Estimates, from a fitted model

compound | ML-estimated bulk modulus [GPa]
PSe0.1S0.9: 12.7
LuMg2As4: 63
Sc3MoP3Br2O14: 55
P4_2/mnm Ge0.9Si0.1O2: 254
NaFeSiS4: 30.4
Nb0.909B0.5Al1.5: 152
Sc0.94Co0.06F3: 69
ordered GeTe0.5S0.5: 38.7
RbVAsO6: 44.7
Fm-3m SnCu2: 101
K3GaH6: 15.4
Hf3AlZrN: 156
TiSc2As2: 97
Cmcm Ti3TeIr: 131
F-43m LiScRh4O8: 180
SnMo2C: 191
BaHo2Al2O7: 164
Pnma LiEuGe: 38.9
Ni12Au: 188
RhSeF: 59
Mn7NdS12: 66
Mg7CuO8: 155
O9P2Sr4: 84
HoNi5Sb3: 128
FeAs0.98P0.02: 120
Ta0.06W0.94: 314
PdBr4: 14.6
Cd2In4MoSe10: 34.6
Mg2Ge0.8Sn0.2: 52
BaBr6: 11.8
Cmc21 Gd3GaS6: 74
Dy2BaFe2O7: 152